Estimates for ideal, clean interfaces

{"formula": "CoGe2(110)/cubic CdS(100) junction", "xc": "ML-estimated r2SCAN+rVV10", "remark": "this method failed a lab check: work of separation", "work of separation [J m-2]": 1.9}
{"formula": "TiH2(101)/TaSi2(10-10) junction", "xc": "ML-estimated r2SCAN+rVV10", "work of separation [J m-2]": 2.5}
{"formula": "ZrIr3(111)/Hf2Ge(112) junction", "xc": "ML-estimated r2SCAN+rVV10", "work of separation [J m-2]": 4.5}
{"formula": "Cu(111)/Ru2B3(10-10) junction", "xc": "ML-estimated r2SCAN+rVV10", "work of separation [J m-2]": 3.6}